Q: What does ML-r²SCAN+rVV10 give for tetragonal ZrAl3(001) covered by trigonal PtSe2(0001) (remark: this method failed a lab check)?
A: The ideal work of separation (W_sep) is 1.4 J/m2.

Q: What does ML-DD-RSH-CAM give for a V_{P} center in MgAl4SiP6 [P-421m] (remark: further charges may be stable)?
A: The charge-state transition level (-/0) referenced to the VBM is 1.9 eV.

Task: estimate the ML-r²SCAN+rVV10 result for KTlGa2I4 [P2/m].
Answer: m_h* 0.4 m_e

Task: estimate the ML-DFT-r2SCAN result for Pr3SmPd2Sn2O14 [Cc].
Answer: m_h* 4 m_e

Task: estimate the ML-DFT-HSE06 result for vanadium incorporated on the Y sublattice in Y2O3 [C2/m] (remark: further charges may be stable).
Answer: charge-state transition level (-/0) referenced to the VBM 3.9 eV

Q: What does ML-r²SCAN with HSE06 band edges give for VRh on GaN(10-10) (remark: this method failed a lab check)?
A: The n-type Schottky barrier is 0.8 eV.

Q: What does ML-r²SCAN+U give for Ho7Co16GeO40 [Pbcn]?
A: The m_h* is 14 m_e.

Q: What does ML-r²SCAN+rVV10 give for RuB31N32 [R-3]?
A: The predicted band gap is 0.9 eV.